Learned estimates of DFT results for materials that may not exist.

When CsBi2F8 (space group #12) is calculated with ML-r2SCAN, the CIELAB lightness L* is 33.

We ran ML-r2SCAN+rVV10 shifted to the HSE06 gap on LiRbSn2Br6 (space group R3) and found that its refractive index for 589 nm light polarised parallel to the c-axis is 2.2.